BaTiIrO6 (space group P312)
functional: ML-r²SCAN and HSE06
highest electromechanical coupling k² in the thickness-shear mode: 1.2 %

Tm11Y5O24 (space group C2)
functional: ML-r2SCAN
highest electromechanical coupling k² in the thickness-shear mode: 0.0 %

AlIr₂Zr₂Sb (space group I-42d, No. 122)
functional: ML-r2SCAN
highest electromechanical coupling k² in the thickness-shear mode: 0.4 %

FeSn₂Ge₂O₇ (space group P-42₁m, No. 113)
functional: ML-r²SCAN+U and HSE06
highest electromechanical coupling k² in the thickness-shear mode: 1.5 %

Li3Ga3Si2Te3Se6 (space group P63mc)
functional: ML-r²SCAN+rVV10 and r²SCAN
highest electromechanical coupling k² in the thickness-shear mode: 0.4 %

Mn4YO(BO3)3 (space group Cm)
functional: ML-r2SCAN
highest electromechanical coupling k² in the thickness-shear mode: 6.0 %

MnAcSbO₆ (space group P312, No. 149)
functional: ML-r²SCAN+U and HSE06
highest electromechanical coupling k² in the thickness-shear mode: 1.9 %

Li3MoO3F3 (space group P63mc)
functional: ML-r2SCAN
highest electromechanical coupling k² in the thickness-shear mode: 4.8 %

CrZrMoCu6 (space group P42nm)
functional: ML-r²SCAN+U and HSE06
highest electromechanical coupling k² in the thickness-shear mode: 1.2 %

CdY₆Si₂S₁₄ (space group P1, No. 1)
functional: ML-r2SCAN
highest electromechanical coupling k² in the thickness-shear mode: 23.7 %

AlFeSF5 (space group Pmn21)
functional: ML-r²SCAN+U and HSE06
highest electromechanical coupling k² in the thickness-shear mode: 2.8 %

Tl3Li3Sb2S8 (space group C2)
functional: ML-r²SCAN+rVV10 and r²SCAN
highest electromechanical coupling k² in the thickness-shear mode: 3.1 %

Li₂SrSiO₂S₂ (space group P3, No. 143)
functional: ML-r2SCAN
highest electromechanical coupling k² in the thickness-shear mode: 3.7 %

strontium metaniobate (space group C222₁, No. 20)
functional: ML-r2SCAN
highest electromechanical coupling k² in the thickness-shear mode: 0.2 %

MoRhCrO₆ (space group P4₂nm, No. 102)
functional: ML-r²SCAN+U and HSE06
highest electromechanical coupling k² in the thickness-shear mode: 1.2 %

YAsO₃ (space group R3m, No. 160)
functional: ML-r2SCAN
highest electromechanical coupling k² in the thickness-shear mode: 9.0 %